# Values estimated by a neural network (not simulated directly)

| formula | symmetry | method | universal anisotropy index |
|---|---|---|---|
| rhombohedral LaY2Cu2Ga7 | R-3m, #166 | ML-r²SCAN | 0.084 |
| CsGaCr4S8 | F-43m | ML-r²SCAN | 0.190 |
| orthorhombic Sc12Sb2TeAs3S6 | Cmcm, #63 | ML-r²SCAN | 0.38 |
| tetragonal YSc(PO4)2 | I-4m2, #119 | ML-r²SCAN | 2.02 |
| triclinic BrC10N4H4S4Cl2 | P-1, #2 | ML-r2SCAN+rVV10 | 4.0 |
| tetragonal Mg2Rh5GaB2 | P4/mbm, #127 | ML-r²SCAN | 0.098 |
| tetragonal Ti2Re2Ir | I4/mmm, #139 | ML-r²SCAN | 0.140 |
| monoclinic MnAg5 | C2/m, #12 | ML-r²SCAN | 1.92 |
| orthorhombic La3Al2SrGe | Imm2, #44 | ML-r²SCAN | 0.58 |
| rhombohedral Ba6Ni2PdRu | R3, #146 | ML-r²SCAN | 0.50 |
| triclinic BaB2Te2S6 | P-1, #2 | ML-r2SCAN+rVV10 | 9.1 |
| trigonal Hf2ZrC3 | P-3m1, #164 | ML-r²SCAN | 0.0124 |